Compound & Space group & Theory & Root mean square (RMS) electron velocity on the Fermi surface [×10⁵ m/s] \\
\hline
Gd4Zr4AlS3N4 & I-4m2 & ML-DFT-r2SCAN & 4.24 \\
TaVGaB & P-3m1 & ML-DFT-r2SCAN & 3.97 \\